Estimates for ideal, clean interfaces

a film of cubic HfW<sub>2</sub> (111) on 4H SiC (0001)B was studied in ML-predicted r²SCAN+rVV10 (remark: this method failed a lab check: work of separation), where its separation work equals 5.65 J/m^2.

a film of cubic HfB<sub>12</sub> (100) on kesterite-type Cu<sub>2</sub>ZnSnS<sub>4</sub> (100) was studied in ML-predicted r²SCAN+rVV10 (remark: this method failed a lab check: work of separation), where its separation work equals 2.11 J/m^2.

Within ML-predicted r²SCAN+rVV10, a film of orthorhombic ZrTe<sub>5</sub> (010) on hexagonal PbI<sub>2</sub> (0001) (remark: this method failed a lab check: work of separation) is found to have a separation work of 0.18 J/m^2.

Within ML-predicted r²SCAN+rVV10, a film of hexagonal PrBr<sub>3</sub> (10-11) on monoclinic HfS<sub>3</sub> (001) is found to have a separation work of 0.18 J/m^2.

a film of Os (0001) on Ti-terminated TiB<sub>2</sub> (0001) was studied in ML-predicted r²SCAN+rVV10 (remark: this method has passed no lab check, and failed one on pairs that react), where its ideal work of separation (W<sub>sep</sub>) equals 6.03 J/m^2.

Within ML-predicted r²SCAN+rVV10, a film of B1 TbTe (100) on cubic FeRh (100) is found to have a separation work of 2.5 J/m^2.

Within ML-predicted r²SCAN+rVV10, a film of orthorhombic CaAg (001) on hexagonal Li<sub>3</sub>As (0001) (remark: this method failed a lab check: work of separation) is found to have a separation work of 0.89 J/m^2.

a film of trigonal Ti<sub>6</sub>O (10-10) on L12 VRh<sub>3</sub> (110) was studied in ML-predicted r²SCAN+rVV10, where its separation work equals 6.06 J/m^2.

Within ML-predicted r²SCAN+rVV10, a film of face-centered cubic Al (110) on hexagonal close-packed Os (10-11) is found to have a separation work of 4.64 J/m^2.

Within ML-predicted r²SCAN+rVV10, a film of tetragonal WB (112) on cubic LuMg (110) is found to have a separation work of 3.42 J/m^2.

Within ML-predicted r²SCAN+rVV10, a film of tetragonal CaHI (001) on cubic NaBr (100) is found to have a separation work of 0.26 J/m^2.

Within ML-predicted r²SCAN+rVV10, a film of orthorhombic SrHfO<sub>3</sub> (010) on tetragonal BaWO<sub>4</sub> (001) is found to have a separation work of 1.5 J/m^2.